{"compound": "SeRhSb", "space_group": "F4̄3m, no. 216", "method": "ML-r2SCAN", "imaginary permittivity ε″ at 633 nm": 18.2}
{"compound": "SnSr₂O₅", "space_group": "Cmc2₁, no. 36", "method": "ML-r2SCAN", "frequency of the uppermost LO branch as q → 0 [cm-1]": 857}
{"compound": "ScRh5", "space_group": "Cmmm", "method": "ML-r2SCAN", "fraction of daylight transmitted by a 10-nm-thick film [%]": 13.6}
{"compound": "TeO₃(112̄0) [R3̄c] deposited on LaAlO₃(112̄0) [R3̄c]", "method": "ML-r2SCAN+rVV10", "shortest nearest-neighbor distance across the interface [Å]": 1.84}
{"compound": "ZnCs₃As₂", "space_group": "P2₁/c, no. 14", "method": "ML-r2SCAN+rVV10 shifted to the HSE06 gap", "predicted excess of the optical onset over the energy gap [eV]": 0.221}
{"compound": "C₁₂H₂₄TiNb₁₀O₈", "space_group": "P1̄, no. 2", "method": "ML-r2SCAN+rVV10", "C13 [GPa]": 26}
{"compound": "Au₅Ag₂Pd₄", "space_group": "C222₁, no. 20", "method": "ML-r2SCAN", "N(E_F) [per eV per atom]": 0.326}
{"compound": "HfAu₂Bi₂O₄S₂", "space_group": "I4/mmm, no. 139", "method": "ML-r2SCAN shifted to the HSE06 gap + SOC", "RI at 589 nm (along c)": 3.72}
{"compound": "NiFe₄Ba₂Sb₃", "space_group": "P4̄m2, no. 115", "method": "ML-r2SCAN", "N(E_F) [per eV per atom]": 0.513}
{"compound": "SiK₂S₄O₁₆", "space_group": "C2/m, no. 12", "method": "ML-r2SCAN and HSE06", "index of refraction (n)": 1.482}
{"compound": "Pa₂MnPo₆", "space_group": "P3̄m1, no. 164", "method": "ML-r2SCAN+rVV10", "C12 [GPa]": 21}
{"compound": "Cu₂RbF₅", "space_group": "P2₁/c, no. 14", "method": "ML-r2SCAN", "crystal binding energy relative to isolated atoms [eV/atom]": 3.74}